# Surrogate-model predictions for possibly hypothetical materials (not calculations)

ML-r²SCAN predicts that Cs3Bi2V2O12As(001) surface (C2/c) has a specific surface energy of 0.3 J m-2.
ML-r²SCAN gives GaSrPO(11-21) surface (P63mc) a specific surface energy of 0.9 J m-2.
ML-r²SCAN gives Ta7Mg28Th7N36(010) surface (P-1) a specific surface energy of 1.1 J m-2.
ML-r²SCAN gives IrYSi(110) surface (Pnma) a specific surface energy of 1.7 J m-2.
ML-r²SCAN gives Fe3U3N(11-20) surface (P3m1) a specific surface energy of 1.7 J m-2.
ML-r²SCAN predicts that Fe3YSe2(30-31) surface (P6/mmm) has a specific surface energy of 0.8 J m-2.
ML-GGA-PBEsol predicts that the (103) surface of YPt2Ge2 (I4/mmm) has a specific surface energy of 0.9 J m-2.
ML-r²SCAN predicts that Ca4Ba4Rb7H23(100) surface (P42/m) has a specific surface energy of 0.4 J m-2.